Within ML-r2SCAN+rVV10 shifted to the HSE06 gap, O5Sn3 (space group Pc) is found to have a birefringence at 589 nm of 0.166.